Estimates from a network trained on simulations

1. S3Sc6Te9Y2 (P1), point defect Sc_Y, Δμ at the growth limit of lowest defect ΔH_f: ML-r2SCAN with HSE06 band edges (remark: further charges may be stable) defect formation energy with E_F halfway between the VBM and CBM 0.04 eV
2. CaSiO3 (C2/c), interstitial H: an ML model of the study of a defect (r2SCAN, against HSE06's band edges) (remark: further charges may be stable) defect formation energy E_f (E_F at midgap, most favorable chemical potentials) 1.10 eV
3. IrO2(110) contact to single-layer h-BN: ML-r2SCAN+rVV10 unrelaxed work of adhesion 0.70 J/m2
4. aluminum zirconium calcium oxynitride glass (Zr/(Al+Zr+Ca) = 0.39, Ca/(Al+Zr+Ca) = 0.15, N/(N+O) = 0.33): ML-r2SCAN+rVV10 (remark: a learned potential made the glass) Young's modulus 136 GPa
5. α-SrBr2(110)/tetragonal BaTe3(100) heterostructure: ML-r2SCAN+rVV10 with HSE06 band edges VBO (film − the substrate) -1.83 eV
6. Sc(10-10) contact to single-layer MoTe2: ML-r2SCAN+rVV10 with HSE06 band edges (remark: this method failed a lab check) n-SBH 0.76 eV
7. Ag4Ba3Si2Se9 (P1), (10-1) surface: ML-r2SCAN+rVV10 γ_surf 0.50 J/m2
8. HfMo on top of amorphous SiO2: ML-r2SCAN (remark: a learned potential made the glass) unrelaxed W_sep 2.90 J/m2
9. Ga2La4O9 (P42/n), point defect H_i: ML-HSE06 (remark: further charges may be stable) donor level (1+/0) above E_v 3.84 eV
10. IrO48Si16TaTi6 (P1): ML-r2SCANh formation energy -2.99 eV per atom
11. a-Y0.66Si0.23Al0.11O1.277N0.225: ML-r2SCAN (remark: a learned potential made the glass) formation energy -3.20 eV per atom
12. BiBr6Li3 (P42/m): ML-r2SCAN+rVV10 valence-band hole effective mass 2.18 m_e
13. GaMo2Ni3 (P63/mmc): ML-r2SCAN formation energy -0.16 eV per atom
14. AgCHfNb (P-3m1): ML-r2SCAN free-carrier plasma frequency 3.23 eV
15. C8H10O3 (P21), (10-1) slab, from the bulk band edges: ML-r2SCAN E_vac − E_VBM 5.79 eV
16. bilayer SnTe2: ML-r2SCAN+rVV10 (remark: this method failed a lab check) separation energy per unit area 0.323 J/m2